Neural-network predictions for real and hypothetical materials (not calculations).

compound	symmetry	case	theory	work function [eV]
Pd2TiSb	P3m1	(11-21) surface	ML-DFT-r2SCAN	4.4
CsPd2P2	C2/m	(11-2) surface	ML-DFT-r2SCAN	3.5